Estimated by a model fitted to DFT

- film of ScNi2(110) on hexagonal Si3N4(10-10): ML-predicted r²SCAN+rVV10 (remark: this method failed a lab check: work of separation) work of separation per unit area 3.35 J/m^2
- Im-3m Cs(110) on P-3m1 BaMg2As2(0001): ML-predicted r²SCAN+rVV10 (remark: this method failed a lab check: work of separation) work of separation per unit area 0.31 J/m^2
- film of cubic GeTe(100) on Ca3SnO(100): ML-predicted r²SCAN+rVV10 work of separation per unit area 0.97 J/m^2
- film of YZn(100) on triclinic HfZrO4(101) [baddeleyite (-101)]: ML-predicted r²SCAN+rVV10 (remark: this method failed a lab check: work of separation) work of separation per unit area 1.76 J/m^2
- film of Ta2Se(001) on KAlF4(001): ML-predicted r²SCAN+rVV10 (remark: this method failed a lab check: work of separation) work of separation per unit area 0.15 J/m^2
- film of ZrS(001) on LiF(100): ML-predicted r²SCAN+rVV10 (remark: this method failed a lab check: work of separation) work of separation per unit area 0.29 J/m^2
- film of Sn(100) on Al(110): ML-predicted r²SCAN+rVV10 work of separation per unit area 1.25 J/m^2
- film of MnPS3(001) on V2O5(001): ML-predicted r²SCAN+rVV10 work of separation per unit area 0.22 J/m^2
- Im-3m Mo(111) on I4/mcm SrS2(100): ML-predicted r²SCAN+rVV10 (remark: this method failed a lab check: work of separation) work of separation per unit area 2.93 J/m^2
- film of Sm2O2Se(01-11) on KZnF3(110): ML-predicted r²SCAN+rVV10 work of separation per unit area 0.81 J/m^2
- P63/mmc Ti3Al(20-21) on F-43m ZnSe(110): ML-predicted r²SCAN+rVV10 (remark: this method failed a lab check: work of separation) work of separation per unit area 2.1 J/m^2
- film of ZrPtGe(100) on Au(100): ML-predicted r²SCAN+rVV10 work of separation per unit area 3.53 J/m^2